formula & functional & remark & n-SBH [eV] \\
\hline
Pb(110)/LaOF(100) stack & ML-r²SCAN+rVV10 with HSE06 band edges & this method failed a lab check & 2.74 \\
CuAl(001)/SiO2(100) (P41212) stack & ML-r²SCAN+rVV10 with HSE06 band edges & this method failed a lab check & 3.15 \\
Zr(0001)/SrTe(100) stack & ML-r²SCAN+rVV10 with HSE06 band edges & this method failed a lab check & 0.15 \\
ScNi2(100)/CsBr(110) stack & ML-r²SCAN+rVV10 with HSE06 band edges & this method failed a lab check & 1.44 \\